Estimates, from a fitted model

Each compound, then its ML-estimated atomic volume [Å³]
CsGaF4: 16.83
Li3NiDySO7: 10.65
Nd3BC2Br2: 20.5
FeH3AsO5: 10.10
BaNbF7 [No. 2]: 14.43
sodium cadmium tungsten oxide (Na2Cd2W3O12): 13.79
LaSi3Ni5: 14.07
CCsFO3Sn [No. 187]: 17.94